Surrogate-model predictions

ML-predicted r²SCAN+rVV10 gives Mo(110) [Im-3m] covered by AuSn4(001) [Ccce] a work of separation per unit area of 2.8 J/m2.